Approximate values from a learned model for materials that may not exist:

When rhombohedral SbP3N6 in #146 is calculated with ML-r2SCAN+rVV10 shifted to the HSE06 gap, the Abbe number V_d is 20. We ran ML-r2SCAN+rVV10 shifted to the HSE06 gap on monoclinic Na3HBrI in #11 and found that its Abbe number V_d is 26. When monoclinic SrGaNbO5 in #15 is calculated with ML-r2SCAN shifted to the HSE06 gap, the Abbe number V_d is 28. When monoclinic Ge2ZnS3 in #13 is calculated with ML-r2SCAN+rVV10 shifted to the HSE06 gap, the Abbe number V_d is 7. When KAuF4 in I4/mcm is calculated with ML-r2SCAN shifted to the HSE06 gap, the Abbe number V_d is 48. We ran ML-r2SCAN+rVV10 shifted to the HSE06 gap on orthorhombic Se4H9PO3 in #19 and found that its Abbe number V_d is 20. When orthorhombic CaBiAlB2O7 in #36 is calculated with ML-r2SCAN shifted to the HSE06 gap + spin-orbit coupling, the Abbe number V_d is 30. When monoclinic C7H6HgI2N2 in #14 is calculated with ML-r2SCAN+rVV10 shifted to the HSE06 gap, the Abbe number V_d is 15. When Na3Nb4O10(BO3) in P-1 is calculated with ML-r2SCAN shifted to the HSE06 gap, the Abbe number V_d is 23. We ran ML-r2SCAN+U shifted to the HSE06 gap on tetragonal Ca3Fe2O6 in #139 and found that its Abbe number V_d is 20. When triclinic C28H26O4NiBi4 in #2 is calculated with ML-r2SCAN+rVV10 shifted to the HSE06 gap, the Abbe number V_d is 13. When triclinic RbZnP3O9 in #1 is calculated with ML-r2SCAN+U shifted to the HSE06 gap, the Abbe number V_d is 82. We ran ML-r2SCAN shifted to the HSE06 gap on orthorhombic SrMgOS in #29 and found that its Abbe number V_d is 26. When triclinic C5H8N12Se5 in #1 is calculated with ML-r2SCAN+rVV10 shifted to the HSE06 gap, the Abbe number V_d is 9. When orthorhombic Li2NiP2O7 in #74 is calculated with ML-r2SCAN shifted to the HSE06 gap, the Abbe number V_d is 68. When triclinic Li2Be2Si3PbO10 in #1 is calculated with ML-r2SCAN shifted to the HSE06 gap, the Abbe number V_d is 45.